Estimates for ideal, clean interfaces

According to estimated r2SCAN+rVV10, hexagonal V2AlC(0001) covered by orthorhombic YGe3(021) has a work of separation of 3.74 J/m².
According to estimated r2SCAN+rVV10, AlN(11−20) (wurtzite type) covered by La(111) (remark: this method failed its lab check) has a work of separation of 2.09 J/m².
At the estimated r2SCAN+rVV10 level, Pm-3m PrCd(100) on I4/mcm Cr5B3(112) shows a work of separation of 3.59 J/m².
At the estimated r2SCAN+rVV10 level, K(110) on Nb2C(01−12) (anti-CdI2 structure) (remark: this method has passed no lab check, and failed one on pairs that react) shows a work of separation of 0.83 J/m².
At the estimated r2SCAN+rVV10 level, Pm-3m VIr3(111) on Im-3m Fe(111) shows a work of separation of 4.35 J/m².
According to estimated r2SCAN+rVV10, orthorhombic Ge2ON2(110) covered by cubic CuBr(110) has a work of separation of 0.79 J/m².
According to estimated r2SCAN+rVV10, R-3m B6P(01-12) on P-3m1 SrMg2N2(0001) has a work of separation of 1.94 J/m².
At the estimated r2SCAN+rVV10 level, cubic HoTl(100) covered by fcc Au(111) shows a work of separation of 3.2 J/m².
According to estimated r2SCAN+rVV10, I4/m Nb4N5(100) on R-3m Bi2Se3(0001) (remark: this method failed a lab check: work of separation) has a work of separation of 1.17 J/m².
According to estimated r2SCAN+rVV10, tetragonal CuInSe2(103) covered by trigonal Sc2C(10-10) (remark: this method failed a lab check: work of separation) has a work of separation of 2.59 J/m².
At the estimated r2SCAN+rVV10 level, perovskite GdScO3(100) covered by cubic Li2S(110) shows a work of separation of 1.24 J/m².
At the estimated r2SCAN+rVV10 level, hexagonal ZnO(0001)A covered by rhombohedral Bi4Se3(0001) (remark: this method failed a lab check: work of separation) shows a work of separation of 1.02 J/m².